At the ML-r2SCAN+U level, Ba$_{6}$Pr$_{2}$InFe$_{3}$O$_{15}$ (space group Pc, no. 7) shows a hole effective mass of 10.5 m_0. According to ML-r2SCAN+rVV10, RbSr$_{3}$Cl$_{7}$ (space group C2/m, no. 12) has a hole effective mass of 5.8 m_0. At the ML-DFT (r2SCAN) level, BaAg$_{2}$GeF$_{8}$ (space group P2/m, no. 10) shows a hole effective mass of 9.3 m_0. According to ML-DFT (r2SCAN), SrHo$_{2}$ZnSi$_{2}$N$_{6}$ (space group P3$_{2}$, no. 145) has a hole effective mass of 1.66 m_0. According to ML-r2SCAN+rVV10, Rb$_{3}$AlTe$_{3}$ (space group P2$_{1}$/c, no. 14) has a hole effective mass of 4.3 m_0. According to ML-r2SCAN+U+rVV10, K3MnBe2Co3Cl18 (space group P2) has a hole effective mass of 12.6 m_0. According to ML-DFT (r2SCAN), MgTcF$_{6}$ (space group R-3, no. 148) has a hole effective mass of 14.3 m_0. At the ML-DFT (r2SCAN) level, NaSbS$_{2}$ (space group C2/c, no. 15) shows a hole effective mass of 0.35 m_0. According to ML-r2SCAN+rVV10, C$_{14}$H$_{17}$TaO$_{5}$ (space group P2$_{1}$, no. 4) has a hole effective mass of 9.1 m_0. According to ML-r2SCAN+rVV10, Ba$_{2}$CaAg$_{2}$S$_{4}$ (space group C2/m, no. 12) has a hole effective mass of 0.91 m_0. At the ML model of a calculation of effective masses (r2SCAN on HSE06's structure, without spin-orbit coupling) level, B2O3 (space group Pc) shows a direction-averaged hole mass of 5.3 m_0. According to ML-DFT (r2SCAN), Sr$_{2}$CeThBe$_{3}$O$_{9}$ (space group Immm, no. 71) has a hole effective mass of 1.76 m_0. According to ML-DFT (r2SCAN), Na2(SeH)Cl (space group P21/m) has a hole effective mass of 1.55 m_0. At the ML-DFT (r2SCAN) level, Hf$_{2}$Ni$_{2}$AlSb (space group I-42d, no. 122) shows a hole effective mass of 1.22 m_0. According to ML-r2SCAN+rVV10, CsNbSBr4 (space group C2) has a hole effective mass of 3.14 m_0. At the ML-DFT (r2SCAN) level, CeCs$_3$F$_7$ (space group Cm) shows a hole effective mass of 17.2 m_0. According to ML-r2SCAN, averaged at 300 K, over all directions, BaGaAsO (space group P6$_{3}$mc, no. 186) has a direction-averaged hole mass of 0.57 m_0. According to ML-DFT (r2SCAN), Cs$_{2}$NaAu$_{3}$F$_{12}$ (space group R-3, no. 148) has a hole effective mass of 13.0 m_0. At the ML-r2SCAN+rVV10 level, BePoO$_{4}$·4H$_{2}$O (space group Cmce, no. 64) shows a hole effective mass of 4.1 m_0. According to ML-DFT (r2SCAN), K$_{2}$SAs$_{2}$O$_{9}$ (space group Pmmn, no. 59) has a hole effective mass of 6.8 m_0. According to ML-r2SCAN+U+rVV10, Mn$_{3}$Sn$_{2}$PbI$_{12}$ (space group P6$_{3}$cm, no. 185) has a hole effective mass of 1.94 m_0. According to ML-r2SCAN+U, Ag$_{2}$CoGeO$_{4}$ (space group Pc, no. 7) has a hole effective mass of 6.6 m_0. At the ML-DFT (r2SCAN) level, Cs$_{2}$K$_{2}$PtO$_{4}$ (space group C2/m, no. 12) shows a hole effective mass of 13.9 m_0. According to ML-r2SCAN+rVV10, Fr$_{3}$ZnI$_{5}$ (space group Pnma, no. 62) has a hole effective mass of 2.86 m_0. According to ML-DFT (r2SCAN), Ca7ZnTi8Te8O48 (space group P312) has a hole effective mass of 10.5 m_0. At the ML-DFT (r2SCAN) level, Ba$_{2}$ZnAlF$_{9}$ (space group Pnma, no. 62) shows a hole effective mass of 12.9 m_0. At the ML-r2SCAN+rVV10 level, C$_{8}$H$_{8}$HgF$_{4}$S$_{2}$ (space group Fdd2, no. 43) shows a hole effective mass of 4.8 m_0. At the ML-DFT (r2SCAN) level, YScAlCr$_{4}$InS$_{12}$ (space group P312, no. 149) shows a hole effective mass of 3.3 m_0. At the ML-DFT (r2SCAN) level, BiZnO$_{2}$Cl (space group P2$_{1}$/m, no. 11) shows a hole effective mass of 1.88 m_0. At the ML-r2SCAN+rVV10 level, HgCaO2 (space group R3m) shows a hole effective mass of 2.19 m_0. According to ML-r2SCAN+rVV10, C$_{24}$H$_{28}$Br$_{2}$O$_{6}$ (space group P-1, no. 2) has a hole effective mass of 9.0 m_0. According to ML-r2SCAN+rVV10, Cs$_{3}$LiPu$_{2}$Se$_{6}$ (space group C2/m, no. 12) has a hole effective mass of 2.82 m_0.